Estimates, from a fitted model

Bear in mind that Ag0.96Cu0.04Cl (Fm-3m) has an ML-estimated direct gap of 4.4 eV.
Product: Pr3Re3Mo4Se2S24
ML-estimated direct gap: 1.32 eV
Hi all, just a reminder that the ML-estimated direct gap of LiScO3 (P21/c) is 6.0 electronvolts.
Here, Ge0.8Ba0.2S has an ML-estimated smallest direct gap of 0.31 electronvolts.